Values estimated by a neural network for materials that may not exist (not simulated directly)

ML-r2SCAN+rVV10 predicts that BL CuAlV2Se6 (remark: this method failed a lab check) has an energy per unit area required to separate the layers of 0.36 J/m2. ML-r2SCAN+rVV10 gives bilayer CuPb2O2Cl2 (remark: this method failed a lab check) an energy per unit area required to separate the layers of 0.35 J/m2. ML-r2SCAN+rVV10 predicts that BL ScOS (remark: this method failed a lab check) has an energy per unit area required to separate the layers of 0.38 J/m2. ML-r2SCAN+rVV10 predicts that BL MgAl2Te4 (remark: this method failed a lab check) has an energy per unit area required to separate the layers of 0.23 J/m2. ML-r2SCAN+rVV10 predicts that BL CGeTe (remark: this method failed a lab check) has an energy per unit area required to separate the layers of 0.33 J/m2. ML-r2SCAN+rVV10 gives BL GeS2 (remark: this method failed a lab check) an energy per unit area required to separate the layers of 0.24 J/m2. ML-r2SCAN+rVV10 predicts that BL HfNbS4 (remark: this method failed a lab check) has an energy per unit area required to separate the layers of 0.33 J/m2. ML-r2SCAN+rVV10 gives BL CoIn2N2Se2 (remark: this method failed a lab check) an energy per unit area required to separate the layers of 0.32 J/m2. ML-r2SCAN+rVV10 predicts that BL Hf2SeTe (remark: this method failed a lab check) has an energy per unit area required to separate the layers of 0.51 J/m2. ML-r2SCAN+rVV10 gives BL MgIn2Te4 (remark: this method failed a lab check) an energy per unit area required to separate the layers of 0.24 J/m2. ML-r2SCAN+rVV10 gives bilayer HfTe3 (remark: this method failed a lab check) an energy per unit area required to separate the layers of 0.38 J/m2. ML-r2SCAN+rVV10 gives bilayer GeAl (remark: this method failed a lab check) an energy per unit area required to separate the layers of 0.33 J/m2. ML-r2SCAN+rVV10 predicts that BL AlTeBr (remark: this method failed a lab check) has an energy per unit area required to separate the layers of 0.19 J/m2. ML-r2SCAN+rVV10 gives BL CdBr2 (remark: this method failed a lab check) an energy per unit area required to separate the layers of 0.18 J/m2. ML-r2SCAN+rVV10 predicts that BL CdBr(OH) (remark: this method failed a lab check) has an energy per unit area required to separate the layers of 0.28 J/m2. ML-r2SCAN+rVV10 predicts that BL As2NBr2 (remark: this method failed a lab check) has an energy per unit area required to separate the layers of 0.22 J/m2. ML-r2SCAN+rVV10 gives BL ThSe3 (remark: this method failed a lab check) an energy per unit area required to separate the layers of 0.28 J/m2. ML-r2SCAN+rVV10 gives BL Nb2PdTe6 (remark: this method failed a lab check) an energy per unit area required to separate the layers of 0.36 J/m2. ML-r2SCAN+rVV10 gives BL TiTeSe4 (remark: this method failed a lab check) an energy per unit area required to separate the layers of 0.29 J/m2. ML-r2SCAN+rVV10 gives BL Li2TeO3 (remark: this method failed a lab check) an energy per unit area required to separate the layers of 0.27 J/m2. ML-r2SCAN+rVV10 predicts that BL FeO(OH) (remark: this method failed a lab check) has an energy per unit area required to separate the layers of 0.91 J/m2. ML-r2SCAN+rVV10 predicts that bilayer CrSeBr (remark: this method failed a lab check) has an energy per unit area required to separate the layers of 0.24 J/m2. ML-r2SCAN+rVV10 predicts that BL SnCl2 (remark: this method failed a lab check) has an energy per unit area required to separate the layers of 0.25 J/m2. ML-r2SCAN+rVV10 gives BL ThTe2I2 (remark: this method failed a lab check) an energy per unit area required to separate the layers of 0.21 J/m2.